rhombohedral CaNiF6 (#148); ML-r2SCAN+U shifted to the HSE06 gap; absorption threshold for vertical transitions at α = 10 μm⁻¹: 4.74 eV
monoclinic K3Ti3Co3As8S21 (#11); ML-r2SCAN+rVV10 shifted to the HSE06 gap; absorption threshold for vertical transitions at α = 10 μm⁻¹: 2.64 eV
triclinic KMo2Br11 (#2); ML-r2SCAN+U shifted to the HSE06 gap; absorption threshold for vertical transitions at α = 10 μm⁻¹: 1.38 eV
rhombohedral RbAl(CO3)2 (#148); ML-r2SCAN shifted to the HSE06 gap; absorption threshold for vertical transitions at α = 10 μm⁻¹: 8.05 eV
triclinic BP2Se7 (#2); ML-r2SCAN+U shifted to the HSE06 gap; absorption threshold for vertical transitions at α = 10 μm⁻¹: 2.58 eV
triclinic Ba3SrH16C6S18O28 (#2); ML-r2SCAN+rVV10 shifted to the HSE06 gap; absorption threshold for vertical transitions at α = 10 μm⁻¹: 4.45 eV
orthorhombic BeScCrO4 (#74); ML-r2SCAN+U shifted to the HSE06 gap; absorption threshold for vertical transitions at α = 10 μm⁻¹: 5.46 eV
monoclinic HfTi4Po3O16 (#4); ML-r2SCAN shifted to the HSE06 gap; absorption threshold for vertical transitions at α = 10 μm⁻¹: 4.40 eV
monoclinic Li3TeFeO6 (#5); ML-r2SCAN+U shifted to the HSE06 gap; absorption threshold for vertical transitions at α = 10 μm⁻¹: 4.36 eV
monoclinic AcSbCl6 (#5); ML-r2SCAN+rVV10 shifted to the HSE06 gap; absorption threshold for vertical transitions at α = 10 μm⁻¹: 4.53 eV
triclinic ordered Cs0.5K0.5CoCl4 (#1); ML-r2SCAN+U+rVV10 shifted to the HSE06 gap; absorption threshold for vertical transitions at α = 10 μm⁻¹: 2.85 eV
cubic K2CaPuO6 (#225); ML-r2SCAN shifted to the HSE06 gap + spin-orbit coupling; absorption threshold for vertical transitions at α = 10 μm⁻¹: 3.20 eV
cubic Rb2KCoH6 (#225); ML-r2SCAN shifted to the HSE06 gap; absorption threshold for vertical transitions at α = 10 μm⁻¹: 6.02 eV
SnGeTe4 (C222); ML-r2SCAN+rVV10 shifted to the HSE06 gap; absorption threshold for vertical transitions at α = 10 μm⁻¹: 1.48 eV
orthorhombic NaCrAs2O7 (#73); ML-r2SCAN+U shifted to the HSE06 gap; absorption threshold for vertical transitions at α = 10 μm⁻¹: 5.80 eV
Ba5P4O15 (P-3m1); ML-r2SCAN shifted to the HSE06 gap; absorption threshold for vertical transitions at α = 10 μm⁻¹: 7.89 eV